Neural-network predictions for materials that may not exist (not first-principles results):

ML-r²SCAN with HSE06 band edges predicts that a Ta3B4 contact to aluminum nitride (10-10) (remark: this method failed a lab check) has an electron barrier of 2.6 eV.
ML-r²SCAN with HSE06 band edges predicts that a MoAl5 contact to Ga2AsSb (001) (remark: this method failed a lab check) has an electron barrier of 0.0 eV.
ML-r²SCAN with HSE06 band edges predicts that a BePd contact to N-terminated diamond (111) (remark: this method failed a lab check) has an electron barrier of 0.7 eV.
ML-r²SCAN with HSE06 band edges predicts that an ErPt2 contact to germanium (001) (remark: this method failed a lab check; 4f levels left out) has an electron barrier of 0.4 eV.
ML-r²SCAN with HSE06 band edges gives a scandium antimonide contact to 6H-SiC (0001) (remark: this method failed a lab check) an electron barrier of 1.1 eV.
ML-r²SCAN with HSE06 band edges predicts that a Ru2B3 contact to F-terminated diamond (111) (remark: this method failed a lab check) has an electron barrier of 0.9 eV.
ML-r²SCAN with HSE06 band edges predicts that a Nb3Te contact to silicon (110) (remark: this method failed a lab check) has an electron barrier of 0.4 eV.
ML-r²SCAN with HSE06 band edges gives ScPt3 on BP(001) (remark: this method failed a lab check) an electron barrier of 1.1 eV.
ML-r²SCAN with HSE06 band edges predicts that MoN on GaN(0001) (remark: this method failed a lab check) has an electron barrier of 0.5 eV.
ML-r²SCAN with HSE06 band edges gives Fe on AlP(001) (remark: this method failed a lab check) an electron barrier of 0.7 eV.
ML-r²SCAN with HSE06 band edges gives HfMo2 on InAlP2(110) (remark: this method failed a lab check) an electron barrier of 0.9 eV.
ML-r²SCAN with HSE06 band edges predicts that a Be5Au contact to germanium (111) (remark: this method failed a lab check) has an electron barrier of 0.7 eV.
ML-r²SCAN with HSE06 band edges gives a HfPt3 contact to SiGe (110) (remark: this method failed a lab check) an electron barrier of 0.7 eV.
ML-r²SCAN with HSE06 band edges gives a Ti5Te4 contact to AlGaN2 (0001) (remark: this method failed a lab check) an electron barrier of 0.8 eV.
ML-r²SCAN with HSE06 band edges predicts that a ZrNi2Si2 contact to cadmium sulfide (0001) (remark: this method failed a lab check) has an electron barrier of -0.2 eV.
ML-r²SCAN with HSE06 band edges predicts that a Mn5Ge3 contact to aluminum phosphide (001) (remark: this method failed a lab check) has an electron barrier of 0.7 eV.